Estimated by a model fitted to DFT

estimated r²SCAN+rVV10 predicts that hexagonal TaSi$_{2}$(10$\bar{1}$0) with an orthorhombic ScSi(001) overlayer has an interfacial work of separation of 2.81 J/m^2.

estimated r²SCAN+rVV10 gives cubic PrB$_{6}$(111) with an orthorhombic ZrSi(001) overlayer an interfacial work of separation of 1.99 J/m^2.

estimated r²SCAN+rVV10 gives I4/mmm Ba2ZrO4(001) on F-43m ZnSe(110) an interfacial work of separation of 0.46 J/m^2.

estimated r²SCAN+rVV10 gives R-3m B6P(10-11) on Pbcm TlF(100) an interfacial work of separation of 0.58 J/m^2.

estimated r²SCAN+rVV10 gives tetragonal BaCu$_{2}$O$_{2}$(100) with a hexagonal WN(10$\bar{1}$0) overlayer (remark: this method failed a lab check: work of separation) an interfacial work of separation of 0.95 J/m^2.

estimated r²SCAN+rVV10 gives monoclinic Cu$_{2}$SiS$_{3}$(010) with a cubic LuIr$_{2}$(110) overlayer (remark: this method failed a lab check: work of separation) an interfacial work of separation of 2.53 J/m^2.

estimated r²SCAN+rVV10 predicts that tetragonal Cu$_{2}$CdGeTe$_{4}$(110) with a hexagonal Ru(0001) overlayer (remark: this method failed a lab check: work of separation) has an interfacial work of separation of 2.38 J/m^2.

estimated r²SCAN+rVV10 gives P63/mmc V2AlC(0001) on P-3m1 Er2O2Se(0001) (remark: this method failed a lab check: work of separation) an interfacial work of separation of 2.41 J/m^2.

estimated r²SCAN+rVV10 predicts that orthorhombic Ru$_{5}$Si$_{3}$(010) with a cubic CoSi$_{2}$(111) overlayer has an interfacial work of separation of 3.72 J/m^2.

estimated r²SCAN+rVV10 predicts that Im-3m Na(111) on Fd-3m Mg2GeO4(111) (remark: this method failed a lab check: work of separation) has an interfacial work of separation of 2.08 J/m^2.

estimated r²SCAN+rVV10 predicts that cubic ScSb(100) with an orthorhombic Cu$_{3}$Sn(100) overlayer has an interfacial work of separation of 1.26 J/m^2.

estimated r²SCAN+rVV10 gives trigonal MgI$_{2}$(01$\bar{1}$1) with a hexagonal VB$_{2}$(10$\bar{1}$1) overlayer (remark: this method failed a lab check: work of separation) an interfacial work of separation of 0.49 J/m^2.